- Sc (Im-3m), dilute Mg solute: ML-r2SCAN dissolution energy from the elemental solute 0.04 eV